According to ML-r²SCAN with HSE06 band edges, Ti on F's site in Rb2TiF6 [P63mc] (remark: further charges may be stable) has a transition level above valence band (0/-1) of 6.4 eV.
According to ML-DD-RSH-CAM, the point defect Li_Zn in Zn2As2O7 [C2/c, #15] (remark: further charges may be stable) has a transition level above valence band (0/-1) of 2.4 eV.
At the ML-r²SCAN+rVV10 with HSE06 band edges level, the point defect N_S in GaS [P6_3/mmc, #194] (remark: further charges may be stable) shows a transition level above valence band (0/-1) of 0.6 eV.
According to ML-DD-RSH-CAM, the point defect Nb_Sc in ScNbO4 [P2/c, #13] (remark: further charges may be stable) has a transition level above valence band (0/-1) of 5.4 eV.
According to ML-r²SCAN with HSE06 band edges, Be on B's site in CaGaO(BO3) [Ccc2] (remark: further charges may be stable) has a transition level above valence band (0/-1) of 1.9 eV.
According to ML-HSE06, Hg on Be's site in HgBe4S5 [Cmce] (remark: further charges may be stable) has a transition level above valence band (0/-1) of 3.0 eV.
At the ML-DD-RSH-CAM level, the point defect Ho_Lu in Ga3LuN4 [Pm, #6] (remark: further charges may be stable; 4f levels left out) shows a transition level above valence band (0/-1) of 3.7 eV.
According to ML-r²SCAN with HSE06 band edges, the point defect Li_Zn in BaLa2ZnS5 [I4/mcm, #140] (remark: further charges may be stable) has a transition level above valence band (0/-1) of 0.2 eV.